Estimates, from a fitted model

Table. ML-estimated longitudinal sound velocity v_L [mm/μs].
V0.5Pb0.5: 3.67
BeHfLi2Sb4Ti: 3.98
SrH4SO6: 4.67
V6Be2Ca9GeO28: 6.4
FeTi2C: 7.2
Ba2ZnP2: 3.99
Zn5SrSb4 [No. 164]: 3.50
Mg2Si0.44Sn0.165Ge0.385Bi0.01: 6.3